## Re5NbZr3(01-18) surface (space group R-3m, no. 166)
ML-r2SCAN results
surface energy: 3.0 J/m2

## Pb2Rb2Te3(101) surface (space group C2/c, no. 15)
ML-r2SCAN+rVV10 results
surface energy: 0.3 J/m2